Values estimated by a neural network for materials that may not exist

Si₁₇.₆Ba₁₄.₄P₉O₃₂.₄N₂₆.₅ glass by ML-r2SCAN with HSE06's shift (remark: a learned potential made the glass; this method failed a lab check) -> predicted Tauc bandgap Eg 4.5 eV
Te-Sb-Ga glass (22 at.% Sb and 18 at.% Ga, balance Te) by ML-r2SCAN with HSE06's shift (remark: a learned potential made the glass; this method failed a lab check) -> predicted Tauc bandgap Eg 0.8 eV
S-Te-Zn-Sb glass (26 at.% Te, 25 at.% Zn and 7 at.% Sb, balance S) by ML-r2SCAN with HSE06's shift (remark: a learned potential made the glass; this method failed a lab check) -> predicted Tauc bandgap Eg 1.1 eV
Hf₃₀.₂W₃.₃Al₂.₉O₄₂N₂₁.₆ glass by ML-r2SCAN with HSE06's shift (remark: a learned potential made the glass; this method failed a lab check) -> predicted Tauc bandgap Eg 3.4 eV
amorphous Hf51Al49 oxynitride with 35% N by ML-r2SCAN with HSE06's shift (remark: a learned potential made the glass; this method failed a lab check) -> predicted Tauc bandgap Eg 3.9 eV
amorphous Ga73Hf27 oxide by ML-r2SCAN with HSE06's shift (remark: a learned potential made the glass; this method failed a lab check) -> predicted Tauc bandgap Eg 4.1 eV
amorphous As53Y47 oxide by ML-r2SCAN with HSE06's shift (remark: a learned potential made the glass; this method failed a lab check) -> predicted Tauc bandgap Eg 4.9 eV
amorphous Hf59Mg41 oxide by ML-r2SCAN with HSE06's shift (remark: a learned potential made the glass; this method failed a lab check) -> predicted Tauc bandgap Eg 5.6 eV
Al₃₁.₉Si₇.₂B₃.₄O₃₈N₁₉.₆ glass by ML-r2SCAN with HSE06's shift (remark: a learned potential made the glass; this method failed a lab check) -> predicted Tauc bandgap Eg 5.0 eV
Al₂₁.₂La₁₃.₈Ta₅.₇O₄₄.₅N₁₄.₈ glass by ML-r2SCAN with HSE06's shift (remark: a learned potential made the glass; this method failed a lab check) -> predicted Tauc bandgap Eg 4.1 eV
Si₂₉.₇Y₈.₉O₃₈.₇N₂₂.₇ glass by ML-r2SCAN with HSE06's shift (remark: a learned potential made the glass; this method failed a lab check) -> predicted Tauc bandgap Eg 4.9 eV
Se-Ga-Ta glass (26 at.% Ga and 24 at.% Ta, balance Se) by ML-r2SCAN with HSE06's shift (remark: a learned potential made the glass; this method failed a lab check) -> predicted Tauc bandgap Eg 1.8 eV
Ge-P glass (6 at.% P, balance Ge) by ML-r2SCAN with HSE06's shift (remark: a learned potential made the glass; this method failed a lab check) -> predicted Tauc bandgap Eg 0.5 eV
S-Ge-Se-Ga glass (21 at.% Ge, 21 at.% Se and 16 at.% Ga, balance S) by ML-r2SCAN with HSE06's shift (remark: a learned potential made the glass; this method failed a lab check) -> predicted Tauc bandgap Eg 1.9 eV
Ge-Te-Se glass (26 at.% Te and 23 at.% Se, balance Ge) by ML-r2SCAN with HSE06's shift (remark: a learned potential made the glass; this method failed a lab check) -> predicted Tauc bandgap Eg 0.5 eV
Y₂₆.₇Si₁₃.₁Ca₅.₄O₂₀.₈N₃₃.₉ glass by ML-r2SCAN with HSE06's shift (remark: a learned potential made the glass; this method failed a lab check) -> predicted Tauc bandgap Eg 3.4 eV
Te-As-Sb glass (37 at.% As and 19 at.% Sb, balance Te) by ML-r2SCAN with HSE06's shift (remark: a learned potential made the glass; this method failed a lab check) -> predicted Tauc bandgap Eg 0.6 eV
amorphous Ca62Si25S13 oxide by ML-r2SCAN with HSE06's shift (remark: a learned potential made the glass; this method failed a lab check) -> predicted Tauc bandgap Eg 6.0 eV
hafnium aluminum silicon oxide glass (Hf₀.₄₂Al₀.₃₇Si₀.₂₁O₁.₈₁₅) by ML-r2SCAN with HSE06's shift (remark: a learned potential made the glass; this method failed a lab check) -> predicted Tauc bandgap Eg 5.9 eV
As-Mg-Te-S glass (37 at.% Mg, 19 at.% Te and 5 at.% S, balance As) by ML-r2SCAN with HSE06's shift (remark: a learned potential made the glass; this method failed a lab check) -> predicted Tauc bandgap Eg 1.7 eV
Si₂₉.₁Al₅.₁Y₅.₁O₃₅.₂N₂₅.₅ glass by ML-r2SCAN with HSE06's shift (remark: a learned potential made the glass; this method failed a lab check) -> predicted Tauc bandgap Eg 4.9 eV
tantalum zinc yttrium oxide glass (Ta₀.₇₂Zn₀.₂₃Y₀.₀₅O₂.₁₀₅) by ML-r2SCAN with HSE06's shift (remark: a learned potential made the glass; this method failed a lab check) -> predicted Tauc bandgap Eg 4.7 eV
lead hafnium niobium oxide glass (Pb₀.₃₈Hf₀.₃₂Nb₀.₃O₁.₇₇) by ML-r2SCAN with HSE06's shift (remark: a learned potential made the glass; this method failed a lab check) -> predicted Tauc bandgap Eg 3.7 eV
titanium silicon barium oxide glass (Ti₀.₄₁Si₀.₃₉Ba₀.₂O₁.₈) by ML-r2SCAN with HSE06's shift (remark: a learned potential made the glass; this method failed a lab check) -> predicted Tauc bandgap Eg 4.4 eV
amorphous Si46Sn5Se49 by ML-r2SCAN with HSE06's shift (remark: a learned potential made the glass; this method failed a lab check) -> predicted Tauc bandgap Eg 1.8 eV
(Hf₀.₄₅Ti₀.₄Zr₀.₁₅)O₂ glass by ML-r2SCAN with HSE06's shift (remark: a learned potential made the glass; this method failed a lab check) -> predicted Tauc bandgap Eg 4.3 eV
amorphous Co41La30Ba29 oxynitride with 30% N by ML-r2SCAN with HSE06's shift (remark: a learned potential made the glass; this method failed a lab check) -> predicted Tauc bandgap Eg 3.1 eV
amorphous Ge27Sb10Se57Te6 by ML-r2SCAN with HSE06's shift (remark: a learned potential made the glass; this method failed a lab check) -> predicted Tauc bandgap Eg 1.4 eV
aluminum barium oxide glass (Al₀.₅₁Ba₀.₄₉O₁.₂₅₅) by ML-r2SCAN with HSE06's shift (remark: a learned potential made the glass; this method failed a lab check) -> predicted Tauc bandgap Eg 4.9 eV
Se-Te-Ge glass (28 at.% Te and 24 at.% Ge, balance Se) by ML-r2SCAN with HSE06's shift (remark: a learned potential made the glass; this method failed a lab check) -> predicted Tauc bandgap Eg 1.1 eV
silicon calcium niobium magnesium oxide glass (Si₀.₃₂Ca₀.₂₈Nb₀.₂₅Mg₀.₁₅O₁.₆₉₅) by ML-r2SCAN with HSE06's shift (remark: a learned potential made the glass; this method failed a lab check) -> predicted Tauc bandgap Eg 4.8 eV
amorphous Ti29Sb4Al60Se7 by ML-r2SCAN with HSE06's shift (remark: a learned potential made the glass; this method failed a lab check) -> predicted Tauc bandgap Eg 2.5 eV